# Learned estimates of DFT results for materials that may not exist

ML-r2SCAN+rVV10 with HSE06 band edges gives Pn-3m Cu2O(110) on I-42m Cu2CdGeSe4(001) a VBO (Cu2O − Cu2CdGeSe4) of 0.09 eV.
ML-r2SCAN+rVV10 with HSE06 band edges predicts that I-4 Cu2ZnSnSe4(100) on Fm-3m SrF2(110) has a VBO (Cu2ZnSnSe4 − SrF2) of 3.10 eV.
ML-r2SCAN+rVV10 with HSE06 band edges gives the rhombohedral ZnGeO3(0001)/hexagonal BaNiO3(11-20) heterointerface a VBO (ZnGeO3 − BaNiO3) of 0.26 eV.
ML-r2SCAN+rVV10 with HSE06 band edges predicts that the cubic SrF2(110)/orthorhombic SrH2(100) heterointerface has a VBO (SrF2 − SrH2) of -4.55 eV.
ML-r2SCAN+rVV10 with HSE06 band edges predicts that the cubic CdSe(110)/rhombohedral La4Ti3O12(10-14) heterointerface has a VBO (CdSe − La4Ti3O12) of 1.54 eV.
ML-r2SCAN+rVV10 with HSE06 band edges predicts that the hexagonal CaAgAs(10-10)/rhombohedral KPrO2(10-14) heterointerface (remark: 4f levels left out) has a VBO (CaAgAs − KPrO2) of 3.30 eV.
ML-r2SCAN+rVV10 with HSE06 band edges gives R-3 Y6WO12(11-20) on R-3m Sr3V2O8(01-12) a VBO (Y6WO12 − Sr3V2O8) of 1.08 eV.
ML-r2SCAN+rVV10 with HSE06 band edges predicts that the hexagonal Sr3GaN3(10-11)/cubic Ba2MgWO6(110) heterointerface has a VBO (Sr3GaN3 − Ba2MgWO6) of 2.79 eV.
ML-r2SCAN+rVV10 with HSE06 band edges gives the orthorhombic Si2N2O(010)/cubic Na2S(110) heterointerface a VBO (Si2N2O − Na2S) of -0.71 eV.
ML-r2SCAN+rVV10 with HSE06 band edges gives the monoclinic ZrS3(001)/SiO2(101) (P4_12_12) heterointerface a VBO (ZrS3 − SiO2) of 2.66 eV.
ML-r2SCAN+rVV10 with HSE06 band edges predicts that the tetragonal Rb2HgO2(110)/trigonal SiO2(10-10) heterointerface has a VBO (Rb2HgO2 − SiO2) of 2.22 eV.
ML-r2SCAN+rVV10 with HSE06 band edges gives P41212 SiO2(100) on Fm-3m Cs2PbCl6(110) a VBO (SiO2 − Cs2PbCl6) of -0.90 eV.
ML-r2SCAN+rVV10 with HSE06 band edges predicts that the orthorhombic RuSb2(010)/cubic CdSe(100) heterointerface has a VBO (RuSb2 − CdSe) of 0.74 eV.
ML-r2SCAN+rVV10 with HSE06 band edges gives Fm-3m LiF(100) on I-4 ZnAl2Te4(100) a VBO (LiF − ZnAl2Te4) of -3.11 eV.
ML-r2SCAN+rVV10 with HSE06 band edges gives the monoclinic Sc2Si2O7(110)/t-HfO2(001) heterointerface a VBO (Sc2Si2O7 − HfO2) of 0.01 eV.
ML-r2SCAN+rVV10 with HSE06 band edges gives the wolframite-type ZnWO4(010)/orthorhombic AlInN2(010) [wurtzite (10-10)] heterointerface a VBO (ZnWO4 − AlInN2) of -2.14 eV.
ML-r2SCAN+rVV10 with HSE06 band edges gives the rhombohedral MgCN2(01-12)/rhombohedral IrF3(10-11) heterointerface a VBO (MgCN2 − IrF3) of -0.15 eV.
ML-r2SCAN+rVV10 with HSE06 band edges predicts that I41/amd HfSiO4(101) on Fd-3m MgAl2O4(100) has a VBO (HfSiO4 − MgAl2O4) of 0.31 eV.
ML-r2SCAN+rVV10 with HSE06 band edges predicts that Fm-3m PbS(100) on P4mm BaTiO3(100) has a VBO (PbS − BaTiO3) of 2.61 eV.
ML-r2SCAN+rVV10 with HSE06 band edges gives the cubic InAs(100)/cubic GeTe(100) heterointerface a VBO (InAs − GeTe) of -0.64 eV.
ML-r2SCAN+rVV10 with HSE06 band edges gives Fm-3m NaCl(100) on Pnma LaYO3(100), fit 2 a VBO (NaCl − LaYO3) of -1.60 eV.
ML-r2SCAN+rVV10 with HSE06 band edges predicts that the tetragonal SnO2(101)/hexagonal BeO(10-10) heterointerface has a VBO (SnO2 − BeO) of 0.43 eV.
ML-r2SCAN+rVV10 with HSE06 band edges gives the loellingite FeAs2(010)/rhombohedral Bi2Se3(0001) heterointerface a VBO (FeAs2 − Bi2Se3) of -0.01 eV.
ML-r2SCAN+rVV10 with HSE06 band edges gives the hexagonal CaAgAs(0001)/orthorhombic Mg2SiO4(101) heterointerface a VBO (CaAgAs − Mg2SiO4) of 4.69 eV.